Estimates, from a fitted model

compound | ML-estimated Young's modulus [GPa]
cubic Ti2V8C9Ga [Fm-3m], 375
Ti0.03Ta0.97N, 470
Y3Zn2I3O5, 61
C0.5N3Nb3Sn1.5Ti2, 259
Pr3Mn2, 36.9
Ba0.8Ca0.2, 14.3
Eu2SrGa2O7, 173
Er6ZnGe7O24, 157
orthorhombic Zr2.25Hf0.75NO2 [Immm], 297
NbCrMo, 195
Cr2Mo, 289
BiMgOSe, 76
Mg0.96Cd0.04, 48.2
LaCrRu, 73
Al3Sn7, 65
Mn2.5GaNi0.3, 163